{"compound": "CuZn(110) on a rock salt-type CaO(110) substrate", "method": "ML-r²SCAN+rVV10", "remark": "this method failed a lab check", "work of separation (WoS) [J/m^2]": 1.51}